ML estimates for possibly hypothetical materials (not simulated directly)

When As2 Mo1 O8 Ra1 in C2/m is calculated with ML-r2SCAN+U, the B0 is 58 GPa.
When the interface between Sr(111) and rock salt-type SrO(001) is calculated with ML-r2SCAN+rVV10 with HSE06 band edges, the electron Schottky barrier is 0.87 eV.
When Sc and P on each other's sites in Sc3AsP2 in Pnma (charge: 0) is calculated with ML-r2SCAN, the defect formation energy E_form of a closely spaced antisite pair is 5.77 eV.
When the (1 0 0) facet of Cd2 Sn7 in P-43m is calculated with ML-r2SCAN, the γ_surf is 0.49 J m-2.
We ran ML-PBEsol on the (101) surface of GaTi8N4 in I4/m and found that its γ_surf is 2.27 J m-2.
When N on O's site in SrSc2O4 in Pnma (in the growth that favours it most) is calculated with ML-r2SCAN with HSE06 band edges (remark: further charges may be stable), the defect formation energy with EF halfway between the VBM and CBM is 1.48 eV.
We ran ML-HSE06 + spin-orbit coupling on a SiGe (Ge content 75%)/SiGe (Ge content 21.875%) heterostructure grown on Si0.5Ge0.5(001) (remark: this method failed a lab check) and found that its valence band offset Ev(first layer) − Ev(second layer) is 0.42 eV.
When Au1 Eu3 O6 in P-1 is calculated with ML-r2SCANh, the electronic contribution to the dielectric constant is 4.81.